Approximate values from a learned model for real and hypothetical materials

1. Hg$_{0.0625}$Zn$_{0.9375}$Te–AlSb heterointerface on a (110) AlP$_{0.25}$Sb$_{0.75}$ substrate: ML-HSE06 + SOC (remark: this method failed a lab check) conduction-band edge of the second layer above that of the first layer -0.3 eV
2. Bi$_2$(SO$_3$)$_2$(SO$_4$) in C2/c, fluorine atom occupying an oxygen lattice site: ML-r²SCAN with HSE06 band edges (remark: further charges may be stable) (−/0) charge transition level above the VBM 3.3 eV
3. ordered BeTe$_{0.25}$S$_{0.75}$ in R3m: ML-DFT-r2SCAN ion-clamped dielectric constant (r²SCAN) 5.5
4. Sr4ScO5 in P-1: ML-DFT-r2SCAN elastic shear modulus 63 GPa
5. C$_{10}$H$_6$BrSb$_3$S in P-1: ML-r²SCAN+rVV10 hole eff. mass 2.2 m_0
6. Be in Co at 600 K: ML-DFT-r2SCAN grain boundary segregation free energy -0.3 eV
7. AlAs$_{0.375}$P$_{0.625}$–InSb heterointerface on a (001) GaP substrate: ML-HSE06 + SOC (remark: this method failed a lab check) valence-band edge of the first layer above that of the second layer -2.3 eV
8. BaAl$_{12}$O$_{19}$(10-12) surface in P6$_3$mc, from the bulk band edges: ML-DFT-HSE06 ionisation energy 7.1 eV